Within ML-r2SCAN+rVV10, rhombohedral Ba2Ca3Mg4Bi6 [R32] is found to have a m_e* (∥ ab) of 0.52 m_0.

Within ML-r2SCAN meta-GGA, cubic Hf3InC [Pm-3m] is found to have a θ_D of 336 K.

tetragonal DyPS4 [I41/acd] was studied in ML-r2SCAN meta-GGA, where its phonon free energy F_ph(298 K) equals 2 meV atom⁻¹.

tetragonal BaLaScSi14Pt5 [I-4m2] was studied in ML-r2SCAN meta-GGA, where its single-crystal elastic constant C66 equals 44.5 GPa.